Surrogate-model predictions

film of SrCN$_{2}$(11$\bar{2}$0) on K$_{3}$Bi(0001)
functional: ML-estimated r2SCAN+rVV10
ideal work of separation (W$_{sep}$): 0.5 J/m2

film of Bi$_{2}$S$_{3}$(100) on Bi$_{2}$SiO$_{5}$(110)
functional: ML-estimated r2SCAN+rVV10
ideal work of separation (W$_{sep}$): 0.4 J/m2

Rh(111) deposited on scheelite-structured CaMoO$_{4}$(112)
functional: ML-estimated r2SCAN+rVV10
remark: this method failed a lab check: a work of adhesion's change between two substrates
separation work: 0.8 J/m2

film of YMg(110) on Ti$_{2}$AlC(0001)
functional: ML-estimated r2SCAN+rVV10
ideal work of separation (W$_{sep}$): 2.9 J/m2

film of PdSi(011) on CaO(100)
functional: ML-estimated r2SCAN+rVV10
remark: this method failed a lab check: work of separation
ideal work of separation (W$_{sep}$): 1.4 J/m2

Pt(001) deposited on CuAl2-structured Ta$_{2}$Si(101)
functional: ML-estimated r2SCAN+rVV10
remark: this method has passed no lab check, and failed one on pairs that react
separation work: 5.3 J/m2

film of ScAl$_{3}$N$_{4}$(010) [wurtzite (11-20)] on K$_{3}$P(10$\bar{1}$0)
functional: ML-estimated r2SCAN+rVV10
ideal work of separation (W$_{sep}$): 0.7 J/m2

film of Ba$_{3}$As$_{2}$O$_{8}$(0001) on Ba$_{2}$MgWO$_{6}$(111)
functional: ML-estimated r2SCAN+rVV10
ideal work of separation (W$_{sep}$): 1.6 J/m2

Ru(0001) deposited on ruthenium diboride-structured RuB$_{2}$(210)
functional: ML-estimated r2SCAN+rVV10
remark: this method has passed no lab check, and failed one on pairs that react
separation work: 4.3 J/m2

film of V$_{3}$Sn(111) on Rb$_{2}$PbCl$_{6}$(111)
functional: ML-estimated r2SCAN+rVV10
remark: this method failed a lab check: work of separation
ideal work of separation (W$_{sep}$): 2.6 J/m2

film of IrGe(011) on LuRh$_{2}$(100)
functional: ML-estimated r2SCAN+rVV10
ideal work of separation (W$_{sep}$): 3.2 J/m2

film of IrSi(011) on Nb$_{5}$Te$_{4}$(110)
functional: ML-estimated r2SCAN+rVV10
ideal work of separation (W$_{sep}$): 1.4 J/m2

film of RbTmO$_{2}$(10$\bar{1}$4) on CsAu(110)
functional: ML-estimated r2SCAN+rVV10
ideal work of separation (W$_{sep}$): 0.4 J/m2

film of ScB$_{2}$(0001) on CaZnF$_{4}$(101)
functional: ML-estimated r2SCAN+rVV10
remark: this method failed a lab check: work of separation
ideal work of separation (W$_{sep}$): 2.9 J/m2

film of K$_{2}$PdCl$_{6}$(111) on MgGeP$_{2}$(100)
functional: ML-estimated r2SCAN+rVV10
ideal work of separation (W$_{sep}$): 0.8 J/m2

film of MgPd(111) on SrCuAs(11$\bar{2}$0)
functional: ML-estimated r2SCAN+rVV10
remark: this method failed a lab check: work of separation
ideal work of separation (W$_{sep}$): 2.1 J/m2

film of NbPd$_{3}$(101) on Li$_{3}$Sb(111)
functional: ML-estimated r2SCAN+rVV10
remark: this method failed a lab check: work of separation
ideal work of separation (W$_{sep}$): 1.8 J/m2

film of ScB$_{12}$(110) on Nb$_{3}$Au(110)
functional: ML-estimated r2SCAN+rVV10
ideal work of separation (W$_{sep}$): 5.4 J/m2

film of In(001) on Nb(111)
functional: ML-estimated r2SCAN+rVV10
ideal work of separation (W$_{sep}$): 2.9 J/m2

film of NiB(110) on GaSb(110)
functional: ML-estimated r2SCAN+rVV10
remark: this method failed a lab check: work of separation
ideal work of separation (W$_{sep}$): 1.7 J/m2

film of ZrMo$_{2}$(111) on SmSI(0001)
functional: ML-estimated r2SCAN+rVV10
remark: this method failed a lab check: work of separation
ideal work of separation (W$_{sep}$): 0.9 J/m2

P63/mmc Ru(10-10) on Pnma Ni2Ge(001)
functional: ML-estimated r2SCAN+rVV10
ideal work of separation (W$_{sep}$): 4.3 J/m2

Fd-3m LuRh2(110) on I4/mmm TiH2(101)
functional: ML-estimated r2SCAN+rVV10
ideal work of separation (W$_{sep}$): 3.1 J/m2

film of Sr$_{3}$BiN(110) on Sr$_{3}$SiO(100)
functional: ML-estimated r2SCAN+rVV10
ideal work of separation (W$_{sep}$): 1.7 J/m2

film of PtSn(10$\bar{1}$0) on Sr$_{2}$Ru$_{3}$O$_{10}$(100)
functional: ML-estimated r2SCAN+rVV10
ideal work of separation (W$_{sep}$): 1.6 J/m2

film of Er$_{2}$O$_{2}$Se(01$\bar{1}$1) on ZnAs(001)
functional: ML-estimated r2SCAN+rVV10
ideal work of separation (W$_{sep}$): 0.7 J/m2

film of Pt(110) on TiS$_{3}$(10$\bar{1}$)
functional: ML-estimated r2SCAN+rVV10
remark: this method failed a lab check: work of separation
ideal work of separation (W$_{sep}$): 2 J/m2

film of LaMg$_{3}$(111) on PtTe$_{2}$(0001)
functional: ML-estimated r2SCAN+rVV10
ideal work of separation (W$_{sep}$): 1.5 J/m2

TiN(001) on TiSi-ended Ti5Si3(10−11) (Mn5Si3 structure)
functional: ML-estimated r2SCAN+rVV10
remark: this method has passed no lab check, and failed one on pairs that react
separation work: 1.8 J/m2

Ti(0001) on Ni2Si(100) (Co2Si structure)
functional: ML-estimated r2SCAN+rVV10
remark: this method has passed no lab check, and failed one on pairs that react
separation work: 4.5 J/m2

film of LiC(101) on YF$_{3}$(101)
functional: ML-estimated r2SCAN+rVV10
ideal work of separation (W$_{sep}$): 0.5 J/m2

film of tetragonal MoO$_{2}$(001) on Na(111)
functional: ML-estimated r2SCAN+rVV10
ideal work of separation (W$_{sep}$): 1.4 J/m2